Neural-network predictions for known or invented materials (not simulated directly).

When the CrGeTe3 (0001)/BiO2 (100) interface is calculated with ML-r2SCAN+rVV10 with HSE06 band edges, the conduction band offset of the film with respect to the substrate is -0.49 eV.
When the Ag2O (110)/Th2N2Te (103) interface is calculated with ML-r2SCAN+rVV10 with HSE06 band edges, the conduction band offset of the film with respect to the substrate is -1.89 eV.
We ran ML-r2SCAN+rVV10 with HSE06 band edges on the BaS (100)/Rb2S (110) interface and found that its conduction band offset of the film with respect to the substrate is -0.18 eV.
We ran ML-r2SCAN+rVV10 with HSE06 band edges on the SrBi2Ta2O9 (100)/Mg3P2 (100) interface and found that its conduction band offset of the film with respect to the substrate is -0.75 eV.
We ran ML-r2SCAN+rVV10 with HSE06 band edges on R-3 BaSnF6(11-20) on Fm-3m ThO2(111), fit 3 and found that its conduction band offset of the film with respect to the substrate is -2.11 eV.
We ran ML-r2SCAN+rVV10 with HSE06 band edges on the La3TaO7 (001)/InSb (110) interface and found that its conduction band offset of the film with respect to the substrate is 2.04 eV.
When the LuVO4 (100)/TiO2 (110) [P42/mnm] interface is calculated with ML-r2SCAN+rVV10 with HSE06 band edges, the conduction band offset of the film with respect to the substrate is 0.29 eV.
We ran ML-r2SCAN+rVV10 with HSE06 band edges on Fm-3m BaSe(100) on P63mc BeO(10-10) and found that its conduction band offset of the film with respect to the substrate is -3.95 eV.
We ran ML-r2SCAN+rVV10 with HSE06 band edges on the CaSc2O4 (001)/LaBO3 (100) interface, lattice match 2 and found that its conduction band offset of the film with respect to the substrate is -0.86 eV.
When the Sr2TiO4 (110)/hexagonal CdSe (11-20) interface is calculated with ML-r2SCAN+rVV10 with HSE06 band edges, the conduction band offset of the film with respect to the substrate is 0.67 eV.
When I-42d ZnSiAs2(100) on I-42d CuAlS2(101) is calculated with ML-r2SCAN+rVV10 with HSE06 band edges, the conduction band offset of the film with respect to the substrate is -0.61 eV.
When the SiC (110) [F-43m]/InGaSb2 (112) [zincblende (110)] interface is calculated with ML-r2SCAN+rVV10 with HSE06 band edges, the conduction band offset of the film with respect to the substrate is 0.55 eV.